Q: What does ML-DFT (r2SCAN) give for KNaTiF6 (F-43m)?
A: The estimated band gap is 5.61 eV.

Task: estimate the ML-hybrid DFT (HSE06) result for Al₂₀.₄Si₁₄.₁Sc₂.₆O₆₂.₈ glass (remark: a learned potential made the glass).
Answer: estimated gap with tail states 5.61 eV